At the ML-r²SCAN+rVV10 level, amorphous Ta58Ni42 oxide (remark: a learned potential made the glass) shows an elastic modulus of 98 GPa.
At the ML-DFT-r2SCAN level, Na17ZnSn5As6Au3 in I4_1/a, tetragonal (at T = 300 K) shows a phonon thermal conductivity of the isotopically pure crystal of 0.52 W/mK.
At the ML-r²SCAN and r²SCAN+rVV10 level, CsNdMnS3 in Cmcm shows an ε_∞ of 4.64.
At the ML-DFT-HSE06 level, CoBiInOsO6 in R3, rhombohedral shows an E_f of -1.20 eV per atom.
According to ML-DFT-r2SCAN, crystalline ScZr on amorphous ZrO2 with 4.5 O/nm² between them (remark: a learned potential made the glass) has a work per unit area to separate the interface without relaxation of 4.30 J m-2.
At the ML-r²SCAN+U level, In4Fe2SiGeO12 in P-1, triclinic (at T = 300 K) shows a phonon thermal conductivity of the isotopically pure crystal of 5.4 W/mK.
At the ML-DFT-r2SCAN level, an AuIn2 contact to β-Ga2O3(-201) shows a specific interfacial energy of 1.07 J m-2.
According to ML-DFT-r2SCAN, HfVSi4(10-13) in P6/mmm, hexagonal has a surface energy per unit area of 1.78 J m-2.
At the ML model of the study of adsorption in HSE06 (starting from r²SCAN's structures) level, ScTi2V(111) in P4/mmm, tetragonal shows a HCOO adsorption energy (HSE06) of -3.88 eV.
At the ML-DFT-r2SCAN level, amorphous Sn44Si22B21Zn13 oxide (remark: a learned potential made the glass) shows a total dielectric constant (electronic + ionic) of 9.6.
At the ML-DFT-r2SCAN level, largely disordered AuZr on amorphous ZrO2 (remark: a learned potential made the glass; this method failed a lab check) shows a metal gate effective work function of 3.65 eV.
At the ML-DFT-HSE06 level, CsInP2O7 in P1, triclinic shows a predicted VBM–CBM gap of 5.94 eV.
At the ML-DFT-r2SCAN level, V3Ru4Si(0001) in R-3m, rhombohedral shows a workfunction of 4.85 eV.
At the ML-DFT-r2SCAN level, V12Zn3Ga2Ge6S in P-43m, cubic shows a predicted VBM–CBM gap of 0.00 eV.
According to ML-DFT-r2SCAN, LiMgF3 in Pnma, orthorhombic has an ε_∞ of 1.97.
At the ML-DFT-r2SCAN level, CoAl on 3C-SiC(110) shows a specific interfacial energy of 2.55 J m-2.